Surrogate-model predictions

ML-predicted HSE06 predicts that the Br_N-O_i pair in wurtzite GaN has a binding energy (positive if they attract) (Br_N(+2) + O_i(-2) → Br_N–O_i(0)) of 2.38 eV.